Rough figures, taken from calculations and perturbed at random.

The energy for Ga-site substitution in the GaN interior with respect to the main interfacial site that approximate DFT-r2SCAN assigns to Al- or Ga-site Be at the AlN-on-GaN(0001) interface (2.85×10¹⁴ cm⁻²) is about 0.00 eV.
The short answer is that the approximate DFT-r2SCAN energy change on moving the impurity from the main interface site to a substitutional site in the second atomic layer of Ge for GaAs on Ge(110) with Te incorporated on Ge sites at the interface (1.46×10¹⁴ cm⁻²) is about 0.17 eV.
We report the approximate DFT-HSE06 interstitial energy in the germanium interior with respect to the main interface site for Br as an interstitial at the interface of Ge on Si0.25Ge0.75(001) (1.59×10¹⁴ per cm²) (remark: the alloy is an ordered stand-in) as 1.8 eV.
For the interstitial energy in the silicon interior with respect to the main interface site of interstitial chlorine at the interface of Si0.5Ge0.5 grown on (001)-oriented silicon (1.69×10¹⁴ cm⁻²) (remark: the alloy is an ordered stand-in), approximate DFT-r2SCAN yields about 0.1 eV.
Evaluating the relative energy when substituting for Ge in the first Ge atomic layer (main interface site = 0) for B in place of Ge or Si at the interface of Ge on Si(110) (1.59×10¹⁴ per cm²) with approximate DFT-r2SCAN gives about 0.07 eV.
The energy with respect to the main interfacial site when replacing gallium in the first atomic layer of In0.5Ga0.5P that approximate DFT-r2SCAN assigns to Ga- or In-site Fe at the In0.5Ga0.5P-on-GaAs(001) interface (1.56×10¹⁴ cm⁻²) is 0.0 eV.
We report the approximate DFT-r2SCAN energy with respect to the main interfacial site when substituting for nitrogen in the fourth atomic layer of GaN for Te in place of N at the interface of AlN on GaN(0001) (2.85×10¹⁴ per cm²) as about 0.03 eV.
For Cl as an interstitial at the interface of GaP on Si(001) (1.69×10¹⁴ per cm²), the approximate DFT-r2SCAN interstitial energy in the silicon interior with respect to the main interface site is 0.03 eV.
For the energy for As-site substitution in the Al0.25Ga0.75As interior with respect to the main interfacial site of S in place of As at the interface of Al0.25Ga0.75As on GaAs(001) (1.56×10¹⁴ per cm²), approximate DFT-HSE06 yields 0.0 eV.
The energy for Ge-site substitution in the Si0.5Ge0.5 interior with respect to the main interfacial site for Sn in place of Ge or Si at the interface of Si0.5Ge0.5 on Si(110) (1.19×10¹⁴ per cm²) (remark: the alloy is an ordered stand-in), according to approximate DFT-r2SCAN, is 0.0 eV.
Going by approximate DFT-HSE06, the energy with respect to the main interfacial site when substituting for phosphorus in the fourth atomic layer of InP for As- or P-site O at the In0.5Ga0.5As-on-InP(001) interface (1.43×10¹⁴ cm⁻²) should be about 0.03 eV.
The short answer is that the approximate DFT-HSE06 ΔE (main interface site → interstitial site in bulk In0.5Al0.5As) for Cl_i at the In0.5Al0.5As/In0.5Ga0.5As(001) heterointerface (1.44×10¹⁴ cm⁻²) is about 0.0 eV.
Result for Bi in place of As at the interface of Al0.25Ga0.75As on GaAs(001) (1.56×10¹⁴ per cm²), approximate DFT-r2SCAN level, energy with respect to the main interfacial site when replacing arsenic in the first atomic layer of Al0.25Ga0.75As: about 0.10 eV.
The value we adopt for the approximate DFT-HSE06 energy with respect to the main interfacial site when replacing arsenic in the first atomic layer of Al0.25Ga0.75As of S replacing As at the interface between Al0.25Ga0.75As and the GaAs(001) substrate (1.56×10¹⁴ cm⁻²) is -0.02 eV.
This section concerns Ga- or In-site Fe at the In0.5Ga0.5P-on-GaAs(001) interface (1.56×10¹⁴ cm⁻²), whose relative energy when substituting for Ga in the 8th GaAs atomic layer (main interface site = 0) in approximate DFT-r2SCAN is about 0.17 eV.
